Estimated by a model fitted to DFT

At the surrogate HSE06 level, Ta on Zr's site next to Ti on Zr's site in monoclinic ZrO2 in P21/c shows a complex binding energy, Ta_Zr(0) + Ti_Zr(-2) → Ta_Zr–Ti_Zr(-2) of 0.06 eV.
According to estimated HSE06, one Sn atom in place of a host Zn atom as a nearest neighbour of one Nb atom in place of a host Zn atom in wurtzite ZnO in P63mc has a binding energy for E_F pinned at the valence band's top of -2.17 eV.
According to ML-HSE06, W on Al's site next to a vacancy of O in corundum (Al2O3) has a binding energy (positive if they attract) (W_Al(0) + v_O(0) → W_Al–v_O(0)) of 1.69 eV.
According to ML-predicted HSE06, the K interstitial directly beside a single La atom replacing Sc in cubic Sc2O3 in Ia-3 has an energy gain upon La_Sc(0) + K_i(-1) → La_Sc–K_i(-1) of 0.55 eV.
At the estimated HSE06 level, one W atom in place of a host Hf atom immediately neighbouring the V_O defect in HfZrO4 in Pc (an ordered alloy) (remark: shallow levels aren't counted) shows a -2/-4 thermodynamic level (from VBM) of 5 eV.
According to surrogate HSE06, the K_Al-S_As pair in zinc-blende AlAs has a pair binding energy at total charge -1 of 1.52 eV.
At the ML-predicted r2SCAN level, Ga in interstitial configuration, q = +1 in fluorite CaF2 shows a migration energy of 1.11 eV.
According to estimated HSE06, interstitial N atoms in charge state -1 in SiC in F-43m (3C) has an activation energy for migration of 2.45 eV.
According to ML-predicted HSE06, the P_In-N_i complex in InGaZnO4 in P2/m (an ordered alloy) (remark: shallow levels aren't counted) has a ε(+4/+3) − E_V of 0.39 eV.
At the ML-estimated HSE06 level, the nearest-neighbour configuration of the N interstitial and Nb on the Ga sublattice in wurtzite GaN in P63mc (remark: shallow levels aren't counted) shows a thermodynamic charge transition level (+3/+2) from the valence band of 0.16 eV.
According to ML-estimated HSE06 hybrid DFT, a pair made of an interstitial Co atom and an interstitial vanadium atom in Si (remark: shallow levels aren't counted) has a transition level above valence band (+2/+1) of 0.45 eV.
At the ML-estimated HSE06 level, zinc substituting for aluminum next to a zirconium atom occupying an aluminum site in wurtzite AlN shows a binding energy (positive if they attract) (Zn_Al(0) + Zr_Al(+1) → Zn_Al–Zr_Al(+1)) of 0.16 eV.
At the surrogate HSE06 level, the first-neighbour pair formed by the Be-on-W substitution and Ti occupying one W site in bulk 2H-WS2 shows a complex binding energy, Be_W(-2) + Ti_W(-1) → Be_W–Ti_W(-3) of -0.61 eV.
At the estimated HSE06 level, As on Ga's site next to Ti on Ga's site in zinc-blende GaAs shows a pair binding energy at total charge 0 of 0.21 eV.
At the estimated HSE06 level, lutetium on the hafnium site next to a V_Hf vacancy in polar orthorhombic HfO2 (remark: shallow levels aren't counted) shows a location of ε(0/-1) above the valence band edge of 1.08 eV.
At the surrogate HSE06 level, an Al_Ge substitution next to substitutional In on the Ge sublattice in diamond-cubic Ge shows a binding energy (positive if they attract) (Al_Ge(-1) + In_Ge(-1) + h⁺ → Al_Ge–In_Ge(-1)) of -0.27 eV.
At the surrogate HSE06 level, I on Ge's site next to interstitial Be in zinc-blende SiGe (an ordered alloy) (remark: shallow levels aren't counted) shows a 0/-1 ionization level above the VBM of 1.04 eV.
According to ML-HSE06, the P_C substitutional defect in the first coordination shell of the Li interstitial in cubic diamond (C) has a binding energy (positive if they attract) (P_C(0) + Li_i(0) → P_C–Li_i(0)) of 2.61 eV.
According to surrogate HSE06 hybrid DFT, Ta on Sn's site next to interstitial vanadium (V, which isn't a vacancy) in alpha-SnO in P4/nmm has a complex binding energy (Ta(Sn)^{1+} + vanadium(i)^{3+} ⇌ (Ta(Sn)-vanadium(i))^{4+}, energy cost of separating the pair) of -0.58 eV.
According to estimated HSE06, substitutional boron on the silicon sublattice next to interstitial oxygen in α-quartz SiO2 has a binding energy evaluated at the valence band's top of 1.84 eV.
At the ML-HSE06 level, a complex of Al substituting for Si and a Sn atom occupying a Si site in beta-Si3N4 in P63/m (remark: shallow levels aren't counted) shows an energy of the 0/-1 transition above the valence band top of 0.68 eV.
According to estimated HSE06, a nearest-neighbor pair of niobium in place of one hafnium atom and boron in place of one silicon atom in hafnon, HfSiO4 (remark: shallow levels aren't counted) has a transition level below conduction band (0/-1) of 3.01 eV.
According to ML-estimated HSE06, an Al_Si substitution next to Zn at a Si site in orthorhombic Si2N2O has an energy gain upon Al_Si(-1) + Zn_Si(-2) → Al_Si–Zn_Si(-3) of -1.51 eV.
At the ML-estimated HSE06 level, the nearest-neighbour configuration of Sn at a site normally held by Ga and the N_O substitutional defect in beta-Ga2O3 in C2/m (remark: shallow levels aren't counted) shows a position of the +5/+2 level above the VBM of 0.55 eV.
At the ML-estimated r2SCAN level, Cr migration by the vacancy mechanism in CoSi2 in Fm-3m (fluorite-type, on Si's site, paired with a vacancy of Si) shows a diffusion barrier of 1.87 eV.
At the surrogate HSE06 level, Zn on the Ga sublattice in the first coordination shell of the Sr_Ga substitutional defect in GaSb-I shows a binding energy of the -1 complex of 0 eV.
At the ML-HSE06 level, the Cu_i-H_i complex in h-BN in P63/mmc shows an energy released by the reaction Cu_i(+1) + H_i(+1) → Cu_i–H_i(+2) of -0.82 eV.
According to ML-estimated r2SCAN, the Na_B–V_B complex carrying total charge +1 in BAs (zinc-blende) has a migration barrier of 3.61 eV.
At the estimated HSE06 level, the C_O-Ge_Ti complex in rutile TiO2 in P42/mnm (remark: shallow levels aren't counted) shows a ε(+6/+4) above the valence band maximum of 1.99 eV.
According to ML-HSE06, N occupying one O site paired with a single Mn interstitial at nearest-neighbour distance in cassiterite (SnO2) has a binding energy (positive if they attract) (N_O(0) + Mn_i(+3) → N_O–Mn_i(+3)) of 1.21 eV.
At the ML-predicted r2SCAN level, I in interstitial configuration with charge +3 in InP in F-43m (zinc-blende) shows a migration barrier of 1.56 eV.
At the ML-HSE06 level, Re on Ga's site next to Zn on In's site in In0.5Ga0.5As, with In and Ga in alternate (001) planes (the real alloy is mostly random) shows a binding energy with the Fermi level at the conduction band's bottom of 0.11 eV.